Machine-learning estimates for known or invented materials (not first-principles results)

When AgLa2Zn2 in C2/m is calculated with ML-DFT (r2SCAN), the plasma frequency is 2.62 eV.
When Ag2Ba6In2O13Se in Cmcm is calculated with ML-hybrid DFT (HSE06), the electronic dielectric constant is 4.16.
When the (20-21) surface of CdMn2Sb2 in P-3m1 is calculated with ML-DFT (r2SCAN), the surface energy is 0.50 J/m².
We ran ML-r2SCAN and r2SCAN+rVV10 on Se2Sr in Pa-3 and found that its εs is 8.2.
When C16H32N8O4PtS4 in P-1 is calculated with ML-hybrid DFT (HSE06), the predicted Eg is 3.01 eV.
We ran an ML model of the study of a defect (r2SCAN, against HSE06's band edges) on a Nb_W center in Mg2Mo5S8W in P1 (remark: further charges may be stable) and found that its defect formation energy (DFE) with EF at the center of the band gap, under defect-favoring growth conditions is 0.37 eV.
When STi2Y in R-3m is calculated with ML-DFT (r2SCAN), the heat of formation is -0.88 eV per atom.
When the (001) surface of Eu5(BO3)3F in Pnma (from the bulk band edges) is calculated with ML-hybrid DFT (HSE06), the ionization potential (IP) is 3.05 eV.
We ran ML-r2SCAN+rVV10 on Br2CuRb in C2/c and found that its predicted Eg is 2.37 eV.
When glassy Te0.42Sn0.29Se0.29 is calculated with ML-r2SCAN+rVV10 (remark: a learned potential made the glass), the ΔEf is -0.11 eV per atom.
When glassy Se0.47Lu0.35Ge0.18 is calculated with ML-r2SCAN with HSE06's shift (remark: a learned potential made the glass; this method failed a lab check), the predicted Eg (Tauc) is 1.94 eV.
We ran ML-r2SCAN+rVV10 on Cl6OsRb2 in I4/mmm and found that its effective mass (holes) is 3.7 m₀.
We ran ML-HSE06+SOC on the In0.3125Al0.125Ga0.5625N/Ga0.875Al0.125N heterojunction on Al0.1875Ga0.8125N(0001) (remark: this method failed a lab check) and found that its barrier height for holes going from In0.3125Al0.125Ga0.5625N to Al0.125Ga0.875N is 0.38 eV.
When the CPb3Si(130) surface in Cmcm is calculated with ML-RPBE, the RPBE ΔE_ads(*N) is 0.16 eV.
We ran ML-r2SCAN+rVV10 on the 1L-PdSe2/Cu(111) interface and found that its unrelaxed interfacial cleavage energy is 1.87 J/m².
When O6Sn2TcZn in Fm-3m is calculated with ML-hybrid DFT (HSE06), the predicted Eg is 1.19 eV.
We ran ML-DFT (r2SCAN) on a dilute Cr solute in Cu in P4132 and found that its enthalpy of dissolution of the solute from its elemental form is 0.71 eV.
We ran ML-r2SCAN+rVV10 on glassy SnGeSiOx (Sn:Ge:Si = 68:21:11) (remark: a learned potential made the glass) and found that its ΔEf is -1.82 eV per atom.
When CsKB2Br8 in P-3 is calculated with ML-hybrid DFT (HSE06), the predicted Eg is 6.04 eV.
When HfLaSn in P4/nmm is calculated with ML-DFT (r2SCAN), the bulk modulus K is 68 GPa.
When Cu4MgSc in F-43m is calculated with ML-DFT (r2SCAN), the plasma frequency is 5.06 eV.
When a Ge_P center in AlP (aluminum phosphide) in F-43m (under the most favorable growth conditions for the defect) is calculated with ML-r2SCAN with HSE06 band edges (remark: further charges may be stable), the defect formation energy at mid-gap is 1.18 eV.
When CsLuS2 in R-3m is calculated with ML-r2SCAN+rVV10, the effective mass (holes) is 0.89 m₀.
When the 1L-MoTe2/Bi(01-12) interface is calculated with ML-r2SCAN+rVV10, the unrelaxed interfacial cleavage energy is 0.36 J/m².
When the fcc Ac(100)/Te2Si(001) (I4/mcm) interface is calculated with ML-r2SCAN+rVV10 (remark: this method failed a lab check), the work of separation is 2.57 J/m².
We ran ML-r2SCAN with HSE06 band edges on a S_i center in AgGaS2 (silver thiogallate) in I-42d (remark: further charges may be stable) and found that its (+1/0) defect level above the top of the valence band is 0.49 eV.
When Ru3Sr4 in P-3m1 is calculated with ML-DFT (r2SCAN), the heat of formation is 0.05 eV per atom.
When Al2Mn in Cmmm is calculated with ML-DFT (r2SCAN), the predicted Eg is 0.00 eV.
When glassy Hf0.84Mg0.13Al0.03Ox is calculated with ML-r2SCAN with HSE06's shift (remark: a learned potential made the glass; this method failed a lab check), the predicted Eg (Tauc) is 5.53 eV.
We ran ML-HSE06+SOC on the In0.3125Ga0.6875As0.0625Sb0.9375/In0.25Al0.75As0.5625Sb0.4375 heterojunction on InP(001) (remark: this method failed a lab check) and found that its barrier height for holes going from In0.3125Ga0.6875As0.0625Sb0.9375 to In0.25Al0.75As0.5625Sb0.4375 is 0.85 eV.
We ran ML-DFT (r2SCAN) on La5In2Ga6Rh3Au8 in P4/mmm and found that its plasma frequency is 3.92 eV.
We ran ML-r2SCAN+rVV10 with HSE06 band edges on R-3c CaCO3(21-34) on R-3m Bi2Se3(0001) and found that its barrier height for holes going from CaCO3 to Bi2Se3 is -1.56 eV.